Machine-learning estimates, not calculations

| compound | symmetry | case | theory | remark | result |
|---|---|---|---|---|---|
| HfO2 | Pca21 | Mg on Hf's site next to interstitial Na | ML-HSE | shallow levels aren't counted | transition level below conduction band (-1/-3) 0.05 eV |
| SiC | F-43m | Bi migration by the vacancy mechanism, 3C, on C's site, paired with a vacancy of C, charge -1 | ML-estimated r²SCAN | - | migration barrier 5.65 eV |
| monoclinic ZrO2 | - | (N_{i} + H_{i}) complex | surrogate HSE | - | binding energy (positive if they attract) (H_i(+1) + N_i(+1) → H_i–N_i(+2)) 0.19 eV |